Estimated by a model fitted to DFT

film of PtCoO$_2$ (0001) on Ta$_2$N (11$\bar{2}$$\bar{1}$) / ML-predicted r2SCAN+rVV10 / work of separation 6.63 J m-2
I4/mmm In(001) on Cmcm Sr2Ta2O7(010) / ML-predicted r2SCAN+rVV10 (remark: this method failed a lab check: work of separation) / work of separation 0.44 J m-2